triclinic As6 Ca4 P2 Si1 in P1, triclinic, Si self-interstitial (Si$_{i}$)
functional: ML-r²SCAN with HSE06 band edges
remark: further charges may be stable
donor level (0/+1) above E$_v$: 0.79 eV

orthorhombic Ge1 Li4 O4 in Cmcm, orthorhombic, As replacing O (AsO)
functional: ML-r²SCAN with HSE06 band edges
remark: further charges may be stable
donor level (0/+1) above E$_v$: 2.69 eV

orthorhombic Sc$_2$Mo$_3$O$_{12}$, Mo-on-Sc antisite (MoSc)
functional: ML-HSE06
remark: further charges may be stable
donor level (0/+1) above E$_v$: 3.23 eV

monoclinic Ag3 As2 Cd6 O16 in Pm, monoclinic, vacancy on the Ag sublattice (VAg)
functional: ML-HSE06
remark: further charges may be stable
donor level (0/+1) above E$_v$: 0.59 eV

tetragonal Sr$_7$PtSn$_8$O$_{24}$ (strontium platinum tin oxide) in P4mm, tetragonal, vacancy on the O sublattice (VO)
functional: ML-r²SCAN with HSE06 band edges
remark: further charges may be stable
donor level (0/+1) above E$_v$: 1.83 eV

trigonal Ba$_3$ZnNb$_2$O$_9$ (barium zinc niobium oxide) in P$\bar{3}$m1, trigonal, H interstitial (H$_{i}$)
functional: ML-HSE06
remark: further charges may be stable
donor level (0/+1) above E$_v$: 3.98 eV

orthorhombic Ta$_2$Pd$_3$Se$_8$ (tantalum palladium selenide) in Pbam, orthorhombic, Br replacing Se (BrSe)
functional: ML-HSE06
remark: further charges may be stable
donor level (0/+1) above E$_v$: 0.92 eV

monoclinic Co1 Ge1 Se1 in P2$_1$, monoclinic, Ge self-interstitial (Ge$_{i}$)
functional: ML-r²SCAN+rVV10 with HSE06 band edges
remark: further charges may be stable
donor level (0/+1) above E$_v$: 0.67 eV